Au6InSc5 (space group Immm) / ML-r²SCAN / imaginary part of the dielectric constant due to interband transitions at 5 eV: 8.8
BaNi3Si6 (space group Cmcm) / ML-r²SCAN / imaginary part of the dielectric constant due to interband transitions at 5 eV: 9.8
Au3Ba3MgPSn2 (space group P6_3mc) / ML-r²SCAN / imaginary part of the dielectric constant due to interband transitions at 5 eV: 6.14
Co3Sn6Ir3Pt2Au4 (space group P-6m2) / ML-r²SCAN / imaginary part of the dielectric constant due to interband transitions at 5 eV: 9.1